ML-r2SCAN+rVV10 with HSE06 band edges predicts that Im-3m W(100) on P4/nmm LiOH(001) (remark: this method failed a lab check) has an electron barrier of 1.04 eV.